Estimates for ideal, clean interfaces

{"compound": "Fd-3m MgCu2(100) on P213 CoSi(100)", "method": "ML-predicted r2SCAN+rVV10", "work per unit area to separate the interface into two free surfaces [J m⁻²]": 2.7}
{"compound": "cubic LaMg (100) on cubic ZrRh3 (111)", "method": "ML-predicted r2SCAN+rVV10", "work per unit area to separate the interface into two free surfaces [J m⁻²]": 3.3}
{"compound": "antifluorite Rh2P (111) on tetragonal Ca4As2O (101)", "method": "ML-predicted r2SCAN+rVV10", "remark": "this method failed a lab check: work of separation", "work per unit area to separate the interface into two free surfaces [J m⁻²]": 1.5}
{"compound": "B2 TiTc (111) on hexagonal FeSn (10-10)", "method": "ML-predicted r2SCAN+rVV10", "work per unit area to separate the interface into two free surfaces [J m⁻²]": 3.4}
{"compound": "orthorhombic IrSi (101) on orthorhombic Ir2Si (010)", "method": "ML-predicted r2SCAN+rVV10", "work per unit area to separate the interface into two free surfaces [J m⁻²]": 3.9}
{"compound": "CsCl-type ThTe (110) on cubic ZrOS (110)", "method": "ML-predicted r2SCAN+rVV10", "remark": "this method failed a lab check: work of separation", "work per unit area to separate the interface into two free surfaces [J m⁻²]": 1.8}
{"compound": "hexagonal Mg (10-10) on cubic RbCaF3 (100)", "method": "ML-predicted r2SCAN+rVV10", "remark": "this method failed a lab check: work of separation", "work per unit area to separate the interface into two free surfaces [J m⁻²]": 0.6}
{"compound": "Ca (001) deposited on VSi-terminated A15-structured V3Si (001)", "method": "ML-predicted r2SCAN+rVV10", "remark": "this method has passed no lab check, and failed one on pairs that react", "reversible work per unit area to separate the interface into two free surfaces [J m⁻²]": 2.3}
{"compound": "tetragonal V8N (110) on rhombohedral CuGaO2 (01-12)", "method": "ML-predicted r2SCAN+rVV10", "remark": "this method failed a lab check: work of separation", "work per unit area to separate the interface into two free surfaces [J m⁻²]": 2.8}
{"compound": "orthorhombic SrNbO3 (100) on cubic SrTe (100)", "method": "ML-predicted r2SCAN+rVV10", "remark": "this method failed a lab check: work of separation", "work per unit area to separate the interface into two free surfaces [J m⁻²]": 0.6}
{"compound": "hexagonal Nb3Se4 (10-10) on cubic YN (100)", "method": "ML-predicted r2SCAN+rVV10", "remark": "this method failed a lab check: work of separation", "work per unit area to separate the interface into two free surfaces [J m⁻²]": 1.5}
{"compound": "tetragonal GeO2 (110) on rhombohedral Ag3AsSe3 (11-20)", "method": "ML-predicted r2SCAN+rVV10", "work per unit area to separate the interface into two free surfaces [J m⁻²]": 0.5}
{"compound": "I4/mmm WSi2(001) on Fm-3m ScAs(100)", "method": "ML-predicted r2SCAN+rVV10", "work per unit area to separate the interface into two free surfaces [J m⁻²]": 1.6}
{"compound": "cubic YH2 (111) on cubic Cu3TaS4 (110)", "method": "ML-predicted r2SCAN+rVV10", "remark": "this method failed a lab check: work of separation", "work per unit area to separate the interface into two free surfaces [J m⁻²]": 1}
{"compound": "tetragonal KInTe2 (100) on rhombohedral Sb2Te3 (0001)", "method": "ML-predicted r2SCAN+rVV10", "work per unit area to separate the interface into two free surfaces [J m⁻²]": 0.2}
{"compound": "orthorhombic OsAs2 (101) on cubic BaSnO3 (100)", "method": "ML-predicted r2SCAN+rVV10", "work per unit area to separate the interface into two free surfaces [J m⁻²]": 1.4}